Surrogate-model predictions

crystal & theory & work of interfacial separation [J m⁻²] \\
\hline
face-centered cubic Au(111)/L12 ThRh3(111) & estimated r2SCAN+rVV10 & 3.17 \\